Surrogate-model predictions

D0a Cu3Al(100)/orthorhombic Ge2ON2(110); surrogate r2SCAN+rVV10 (remark: this method failed a lab check: work of separation); work of separation: 2 J/m²
FeSi-type PdGa(111)/monoclinic Ir4Si5(001); surrogate r2SCAN+rVV10; work of separation: 3.4 J/m²
C2/m TaAs2(20-1) on P-6m2 NbN(10-11); surrogate r2SCAN+rVV10; work of separation: 3.4 J/m²
orthorhombic AlGaN2(010) [wurtzite (10-10)]/rhombohedral B6P(01-12); surrogate r2SCAN+rVV10; work of separation: 3.5 J/m²
rhombohedral Pd20Te7(11-20)/WC-type ZrTe(11-20); surrogate r2SCAN+rVV10; work of separation: 2.1 J/m²
hexagonal WC(10-10)/tetragonal Ti2N(210); surrogate r2SCAN+rVV10; work of separation: 5.2 J/m²
cubic Nb3Ge(111)/hexagonal Re(0001); surrogate r2SCAN+rVV10; work of separation: 4.2 J/m²
B-terminated YB2(0001) (aluminium diboride structure)/Cu3Au(111) interface; surrogate r2SCAN+rVV10 (remark: this method has passed no lab check, and failed one on pairs that react); work of separation: 3.9 J/m²